This document contains no calculations or measurements, only machine-learned estimates of what each named method would give. Some random noise has been added.

For a system consisting of Ag on Al's site next to As on N's site in wurtzite AlN (P63mc), the surrogate HSE06 binding energy (positive if they attract) (between neutral defects) is about 1.1 eV.
The surrogate HSE06 value of the binding energy (positive if they attract) (between neutral defects) for an interstitial Ti atom adjacent to an interstitial N atom in cubic In2O3 is 4.46 eV.
Note that the surrogate HSE06 E$_b$ (neutral pair from neutral constituents, isolated defects minus complex) for the vacancy–H complex (V$_{\mathrm{N}}$–H$_{\mathrm{i}}$) in sinoite (Si$_2$N$_2$O) is 3.9 eV.
The pair binding energy for a pair of adjacent defects in 1L MoTe2 comprising the Li-on-Te substitution and Ru at a site normally held by Te (remark: all defects neutral), according to surrogate HSE06, is 1.4 eV.
Density functional theory with surrogate HSE06 puts the binding energy (positive if they attract) (between neutral defects) for the Znᵢ–Se_O center in tetragonal O₃SrTi (I4/mcm) at about 0.8 eV.
In the surrogate HSE06 description of the Cl_i–Ge_Mo pair in 2H-MoS2, the E_bind for neutral pair from neutral constituents (positive if bound) is about 0.2 eV.
When interstitial Cu next to interstitial Hf in ceria (CeO2) (Fm-3m) is treated with surrogate HSE06, the association energy (neutral pair from neutral constituents, positive means attraction) is 0.4 eV.
In surrogate HSE06, the Eb (neutral pair from neutral constituents, isolated defects minus complex) associated with an As substitutional on O adjacent to a Zn substitutional on Hf in zircon-type HfSiO₄ is 5.0 eV.
With exchange and correlation described by surrogate HSE06, the pairing energy for neutral defects (energy released on pairing) for Cl on N's site next to interstitial C in BN (F-43m) is about 2.7 eV.
As for a pair made of a Ni interstitial defect and a vanadium interstitial defect in θ-alumina, the E<sub>b</sub> (neutral defects, positive if bound) with surrogate HSE06 comes out at 1.06 eV.
For interstitial Fe next to interstitial Ti in Cu2O (Pn-3m), the surrogate HSE06 pair binding energy (energy released on pairing) for neutral defects is 1.9 eV.
